# Approximate values from a learned model for materials that may not exist

amorphous Mg-Hf-O (cation ratio Mg:Hf = 95:5) was studied in ML-r2SCAN+rVV10 (remark: a learned potential made the glass), where its formation energy equals -2.9 eV/atom.
amorphous Te-Ge-S (32 at.% Ge and 17 at.% S, balance Te) was studied in ML-r2SCAN+rVV10 (remark: a learned potential made the glass), where its formation energy equals 0.0 eV/atom.